{"formula": "TiSnSi", "sg": "P21", "xc": "ML-DFT (r2SCAN)", "unscreened plasma frequency [eV]": 3.90}
{"formula": "NaPbTe", "sg": "P-3m1", "xc": "ML-DFT (r2SCAN)", "unscreened plasma frequency [eV]": 0.77}
{"formula": "YZr4Zn5", "sg": "P4/mmm", "xc": "ML-DFT (r2SCAN)", "unscreened plasma frequency [eV]": 2.24}
{"formula": "TaV2C2", "sg": "Fddd", "xc": "ML-DFT (r2SCAN)", "unscreened plasma frequency [eV]": 3.61}
{"formula": "In6SbPd2O9", "sg": "R-3m", "xc": "ML-DFT (r2SCAN)", "unscreened plasma frequency [eV]": 2.22}
{"formula": "Y4AlC2S", "sg": "P-6m2", "xc": "ML-DFT (r2SCAN)", "unscreened plasma frequency [eV]": 2.57}
{"formula": "Nb12Zn3Sn", "sg": "Pmmm", "xc": "ML-r2SCAN, from the Fermi surface", "average unscreened plasma frequency [eV]": 3.16}
{"formula": "Sc6IrBi2", "sg": "P63/mmc", "xc": "ML-DFT (r2SCAN)", "unscreened plasma frequency [eV]": 1.76}
{"formula": "Ni5Pt2Zn2", "sg": "P-1", "xc": "ML-DFT (r2SCAN)", "unscreened plasma frequency [eV]": 4.24}
{"formula": "W2Rh3B5", "sg": "Imm2", "xc": "ML-DFT (r2SCAN)", "unscreened plasma frequency [eV]": 3.90}
{"formula": "Cr5Si2", "sg": "P-421m", "xc": "ML-DFT (r2SCAN)", "unscreened plasma frequency [eV]": 1.48}
{"formula": "Ti2CrRh", "sg": "P4/mmm", "xc": "ML-DFT (r2SCAN)", "unscreened plasma frequency [eV]": 4.13}
{"formula": "Sr2Y4Al2Co", "sg": "P-62m", "xc": "ML-DFT (r2SCAN)", "unscreened plasma frequency [eV]": 1.85}
{"formula": "Re4Mo3Rh9W8", "sg": "P2/m", "xc": "ML-DFT (r2SCAN)", "unscreened plasma frequency [eV]": 4.83}
{"formula": "TbRh2Si2", "sg": "I4/mmm", "xc": "ML-DFT (r2SCAN)", "unscreened plasma frequency [eV]": 4.30}
{"formula": "Ir2Mg3Pd2", "sg": "P63/mmc", "xc": "ML-DFT (r2SCAN)", "unscreened plasma frequency [eV]": 4.16}
{"formula": "Y2NiIn3", "sg": "Fmmm", "xc": "ML-DFT (r2SCAN)", "unscreened plasma frequency [eV]": 3.63}
{"formula": "GdBeCo5Si6", "sg": "P4/mmm", "xc": "ML-DFT (r2SCAN)", "Drude plasma frequency calculated with r2SCAN [eV]": 3.11}
{"formula": "AlGa18B2Ru3W2", "sg": "P42/nmc", "xc": "ML-DFT (r2SCAN)", "unscreened plasma frequency [eV]": 2.15}
{"formula": "W8GaSn", "sg": "P4/nmm", "xc": "ML-DFT (r2SCAN)", "unscreened plasma frequency [eV]": 3.75}
{"formula": "V4WRu3", "sg": "Pmmm", "xc": "ML-DFT (r2SCAN)", "unscreened plasma frequency [eV]": 4.74}
{"formula": "BaY3Mg12Zn8", "sg": "P1", "xc": "ML-DFT (r2SCAN)", "unscreened plasma frequency [eV]": 2.95}
{"formula": "Mn3In4Co2Bi9", "sg": "Immm", "xc": "ML-DFT (r2SCAN)", "unscreened plasma frequency [eV]": 3.08}
{"formula": "YbScAs", "sg": "I4/mmm", "xc": "ML-DFT (r2SCAN)", "unscreened plasma frequency [eV]": 1.62}